- β-Al1.25Ga0.75O3/β-Al0.75In0.25GaO3 on β-Ga2O3(−201): an ML model of a dielectric-dependent hybrid with spin–orbit coupling (remark: this method failed a lab check) hole barrier from the first layer into the second -0.33 eV
- AlAs0.8125Sb0.1875/AlAs0.9375Sb0.0625 on In0.3Ga0.7As(001): ML-HSE06 with spin–orbit coupling (remark: this method failed a lab check) electron barrier from the first layer into the second -0.05 eV
- Lu5YGe4 [P-3m1]: ML-r²SCAN bulk modulus 74 GPa
- junction between ZnTe and ZnCdTe (Zn content 56.25%), pseudomorphic on CdSe₀.₆₈₇₅Te₀.₃₁₂₅(001): ML-HSE06 with spin–orbit coupling (remark: this method failed a lab check) electron barrier from the first layer into the second -0.27 eV
- La2Y4Cr6C9 [P4/m]: ML-r2SCAN, quasi-harmonic to first order mean linear thermal expansion at 300 K by r2SCAN 7.1 10⁻⁶/K
- PrZrGe3Bi3 [Pc]: ML-GGA-PBEsol phonon-limited resistivity at 300 K 33.7 μΩ cm
- amorphous 92.3HfO₂·2.6Lu₂O₃·5.1SrO: ML-r2SCAN+rVV10 (remark: a learned potential made the glass) formation energy -3.73 eV/atom
- AgAl₃As₂S₂ [P-4m2], (112) facet, from the bulk band edges: ML-HSE06 ionization energy 5.94 eV